Values estimated by a neural network for possibly hypothetical materials (not first-principles results):

## amorphous Hf54Si33Al13 oxynitride with 50% N
ML-r²SCAN with HSE06's shift results
remark: a learned potential made the glass; this method failed a lab check
predicted Tauc bandgap E_g: 3.75 eV

## a-Se-S-Ga-Ge (25 at.% S, 24 at.% Ga and 9 at.% Ge, balance Se)
ML-r²SCAN with HSE06's shift results
remark: a learned potential made the glass; this method failed a lab check
predicted Tauc bandgap E_g: 1.78 eV

## a-Ge-Sb-As-In (26 at.% Sb, 23 at.% As and 21 at.% In, balance Ge)
ML-r²SCAN with HSE06's shift results
remark: a learned potential made the glass; this method failed a lab check
predicted Tauc bandgap E_g: 0.27 eV

## a-Te-Se-Zr (32 at.% Se and 6 at.% Zr, balance Te)
ML-r²SCAN with HSE06's shift results
remark: a learned potential made the glass; this method failed a lab check
predicted Tauc bandgap E_g: 0.65 eV

## a-Si31.4La4.7O51.7N12.1
ML-r²SCAN with HSE06's shift results
remark: a learned potential made the glass; this method failed a lab check
predicted Tauc bandgap E_g: 5.58 eV

## a-Lu28.6W8.1O55.7N7.6
ML-r²SCAN with HSE06's shift results
remark: a learned potential made the glass; this method failed a lab check
predicted Tauc bandgap E_g: 3.77 eV

## amorphous silicon lanthanum barium boron oxynitride (La/(Si+La+Ba+B) = 0.08, Ba/(Si+La+Ba+B) = 0.06, B/(Si+La+Ba+B) = 0.03, N/(N+O) = 0.43)
ML-r²SCAN with HSE06's shift results
remark: a learned potential made the glass; this method failed a lab check
predicted Tauc bandgap E_g: 4.99 eV

## amorphous Ta52Zr33Hf15 oxide
ML-r²SCAN with HSE06's shift results
remark: a learned potential made the glass; this method failed a lab check
predicted Tauc bandgap E_g: 4.79 eV